Machine-learning estimates for possibly hypothetical materials.

According to ML-r2SCAN+D3, amorphous germanium-selenium-sulfur (13 at.% Ge, 69 at.% Se and 18 at.% S) (remark: a learned potential made the glass) has a predicted energy gap excluding band tails of 1.82 eV.
At the ML-r2SCAN+rVV10 level, the hafnium(0001)–1L-BiOCl interface shows an unrelaxed W_sep of 3.92 J/m².
According to ML-r²SCAN, the (001) surface of NaTaO3 (Pnma) (from the bulk band edges) has an ionization potential (IP) of 6.87 eV.
At the ML-r2SCAN+rVV10 level, rhombohedral RbSmSe2(0001) with a cubic sodium fluoride (100) overlayer (remark: this method failed a lab check) shows a work of separation of 0.15 J/m².